Crystal, Symmetry, Theory, c-axis electron effective mass [m_e]
K3Pb2SnF9, No. 164, ML-r²SCAN, 1.04
Rb2Ag2HfSe4, No. 21, ML-r2SCAN+rVV10, 0.40
CsNaVF4, No. 31, ML-r2SCAN+U, 0.49
NpI3, No. 176, ML-r2SCAN+rVV10, 9.1
LiBa3TcO6, No. 167, ML-r²SCAN, 3.5
K3BaNa4NpO8, No. 156, ML-r²SCAN, 42
SmTeBr, No. 59, ML-r2SCAN+rVV10, 1.56
Ge6Te4H8Pb6S, C2/m, ML-r2SCAN+rVV10, 0.41
BaRaNaCrO4, No. 62, ML-r2SCAN+U, 2.20
MgPt3O6, Cmmm, ML-r²SCAN, 1.57
C4H11BBrF4N, No. 11, ML-r2SCAN+rVV10, 1.94
SrAgSeCl, No. 166, ML-r2SCAN+rVV10, 0.49
ZnO2, No. 164, ML-r2SCAN+U+rVV10, 1.24
CaDy2CoO5, No. 62, ML-r2SCAN+U, 9.4
CsSn2Cl5, No. 62, ML-r2SCAN+rVV10, 2.63
K2As3, Fmmm, ML-r2SCAN+rVV10, 0.65
Ba2SnS4, C2, ML-r2SCAN+rVV10, 0.51
BaSiN2, No. 122, ML-r²SCAN, 1.26
SrAgPO4, P-421m, ML-r²SCAN, 0.52
YBi(SbO4)2, No. 119, ML-r²SCAN, 0.59
KPbIF2, No. 63, ML-r²SCAN, 0.58
Sn2Sb2Te4S, No. 164, ML-r2SCAN+rVV10, 0.38
MnSn2F6, No. 147, ML-r2SCAN+U+rVV10, 0.86
CsTlSi4HgO9, No. 107, ML-r²SCAN, 2.18
AuBiS3, No. 148, ML-r2SCAN+rVV10, 1.18
LiSr3TcO6, No. 167, ML-r²SCAN, 3.9
topaz (Al2SiO4F2), -, ML-r²SCAN, 0.47
SrMo(PO4)2, No. 147, ML-r2SCAN+U, 14.5
GdZnSbO, No. 129, ML-r²SCAN, 1.61
SmEuCuS3, No. 62, ML-r2SCAN+rVV10, 1.14
MgBeO2, No. 156, ML-r²SCAN, 0.45
Cs5Ba2CuBi2P16, R-3m, ML-r2SCAN+rVV10, 0.87